Machine-learning estimates for real and hypothetical materials (not first-principles results):

We ran ML-r2SCAN with HSE06 band edges on the lanthanum disilicide/germanium(110) interface (remark: this method failed a lab check) and found that its n-type Schottky barrier is 0.63 eV.
When amorphous Zn59Si32Ge9 oxide is calculated with ML-r2SCAN+rVV10 (remark: a learned potential made the glass), the mass per unit volume is 4.19 g cm⁻³.
When ThCs2IBr5 (I4mm, No. 107) is calculated with ML-r2SCAN+rVV10, the predicted E_g is 3.94 eV.
We ran ML-r²SCAN on an isolated Cr solute atom in Au (Im-3m, No. 229) and found that its dissolution energy from the elemental solute is -0.22 eV.
We ran ML-HSE on RbKN2H4 (Pm, No. 6) (remark: without LO-TO splitting) and found that its top zone-centre optical mode is 3533 cm⁻¹.
We ran ML-r²SCAN on KLaCu2As2 (P-3m1) and found that its plasma energy ħω_p is 0.91 eV.
We ran ML-HSE on the (110) face of ZrSrO3 (P4mm, No. 99) (from the bulk band edges) and found that its ionization potential is 6.92 eV.
We ran ML-r2SCAN+rVV10 with HSE06 band edges on indium monoselenide (0001) [P-6m2]/bismuth oxide (010) [P21/c] and found that its valence band offset (InSe relative to Bi2O3) is 0.06 eV.
We ran ML-HSE on the point defect In_Cd in ordered CdS0.25Se0.75 (R3m, No. 160) (remark: further charges may be stable) and found that its (0/1+) charge transition level above the VBM is 1.57 eV.
We ran ML-r2SCAN with hybrid band edges on a-Ho0.7P0.3O1.31N0.33 deposited on gallium nitride (remark: a learned potential made the glass; this method failed a lab check; 4f levels left out) and found that its electron barrier height is 2.26 eV.
We ran ML-r²SCAN on Be2Ge2N3P (C2, No. 5) and found that its effective mass of a hole (m*_h) is 0.64 m₀.
We ran ML-r2SCAN with hybrid band edges on amorphous Hf0.7Gd0.3O1.85 on GaN (remark: a learned potential made the glass; this method failed a lab check) and found that its electron barrier height is 1.82 eV.
When W2Ta19Zr15C36 (I-4m2, No. 119) is calculated with ML-r²SCAN, the electrical resistivity at 300 K is 41.7 micro-ohm cm.
When ZnKAsO4 (Pna21, No. 33) is calculated with ML-r²SCAN, the CBM effective mass is 0.47 m₀.
We ran ML-r²SCAN on the (210) face of AlNi6Si (Fm-3m, No. 225) and found that its work function φ is 4.61 eV.
When Y2Pd2B2CN (P4mm) is calculated with ML-r²SCAN, the electrical resistivity at 300 K is 27.0 micro-ohm cm.